Task: estimate the ML-DFT-r2SCAN result for Ru3Ge (space group Pmmn).
Answer: rms Fermi velocity 3.35 ×10⁵ m/s

Task: estimate the ML-r2SCAN+U+rVV10 result for Ag5V3Cl12 (space group P42/mmc).
Answer: rms Fermi velocity 0.744 ×10⁵ m/s

Q: What does ML-r2SCAN+rVV10 give for Gd6Te2S (space group C2/m)?
A: The rms Fermi velocity is 2.51 ×10⁵ m/s.

Q: What does ML-DFT-r2SCAN give for Ba3CaFe3Sn4Pd3 (space group P1)?
A: The rms Fermi velocity is 2.57 ×10⁵ m/s.